Values estimated by a neural network for real and hypothetical materials:

[ML-HSE06 hybrid DFT] GaNO2Zn2 (space group Cmc21), carbon replacing nitrogen (remark: further charges may be stable): acceptor ionization energy (1-/0) = 1.8 eV
[ML-HSE06 hybrid DFT] AgOSeY (space group I212121), selenium vacancy (remark: further charges may be stable): acceptor ionization energy (1-/0) = 2.0 eV
[ML-HSE06 hybrid DFT] Nb2Se9 (space group P-1), iodine replacing selenium (remark: further charges may be stable): acceptor ionization energy (1-/0) = 0.6 eV
[ML-r²SCAN+rVV10 with HSE06 band edges] Li2CdSnTe4 (space group I-42m), Li vacancy (remark: further charges may be stable): acceptor ionization energy (1-/0) = 0.2 eV
[ML-DD-RSH-CAM] BiSbTe3 (space group R3m), carbon replacing bismuth (remark: further charges may be stable): acceptor ionization energy (1-/0) = 0.0 eV
[ML-r²SCAN with HSE06 band edges] Mg2P2Se6 (space group R-3), Se vacancy (remark: further charges may be stable): acceptor ionization energy (1-/0) = 2.4 eV
[ML-HSE06 hybrid DFT] SiB3 (space group Imma), Al on Si's site (remark: further charges may be stable): acceptor ionization energy (1-/0) = 1.1 eV
[ML-DD-RSH-CAM] tin telluride (SnTe) (space group R3m), interstitial tin (remark: further charges may be stable): acceptor ionization energy (1-/0) = 0.4 eV